Estimates, from a fitted model

Columns: ML-estimated band gap [electronvolts]; ML-estimated characteristic Debye temperature [kelvins]; ML-estimated melting point [kelvins]
Pr0.95La0.05Br3, 4.73 172 994
P-1 Fe0.5Mn1.5P2O7, 3.76 524 1273
BaLaAlO4, 5.92 408 1993
FeIn(MoO3)3, 1.00 456 1462
Fm-3m Ce0.9Sm0.1O1.9, 3.18 448 2717
TiSr0.15Cd0.85O3, 3.25 505 1703
NaSc0.97Cr0.03Se2, 2.12 290 1574
As0.33P0.67, 0.21 274 939